Estimates, from a fitted model

For each compound: ML-estimated shear modulus [GPa]; ML-estimated Debye temperature [K]; ML-estimated thermal conductivity k [W/(m K)]
Zn$_2$Cd 31 271 95
Lu0.95Gd0.05 [P63/mmc] 29 184 10.9
Sc2GaNi2Bi 50 299 15.9
PNbCr$_2$O$_8$ 79 590 4.07
In7AlP8 35 314 12.0
Ti$_{0.8673}$Hf$_{0.0177}$Cr$_{0.112}$O$_{0.0018}$ 41 336 9.1
Mn11C19 76 569 19.7
VC$_2$ 160 899 38.4
NiCaO$_2$ 76 529 9.9
Mg0.99Tm0.01O 130 921 34.4
Al$_{0.06}$Ga$_{1.94}$O$_3$ 80 563 8.9
Be$_3$NaBr$_7$ 6.9 158 0.98
PdNi$_4$La 59 342 31.8
TaMo2 90 356 71
HfSnMo2 90 331 14.0
Ba$_{0.17}$Sr$_{0.83}$TiO$_3$ 100 496 5.2
LaCr$_{0.92}$V$_{0.08}$Sb$_3$ 33 220 6.1
C$_3$Al$_8$ 80 691 24.2
Ni$_{0.3}$Ru$_{0.7}$Sn 64 303 8.5
AuEr$_4$ 25 175 3.83
Si$_{41}$As$_8$ 57 500 16.5
Cr0.3W0.7 140 406 86
tetragonal SbNbCr$_2$O$_8$ [P4$_2$/mnm, no. 136] 110 617 6.3
CrNb0.4Ta0.6O4 110 556 3.36